Formula; Space group; Theory; Predicted VBM–CBM gap [eV]
Ca8Zn2Si3Ge3; #25; ML-r2SCAN; 0.00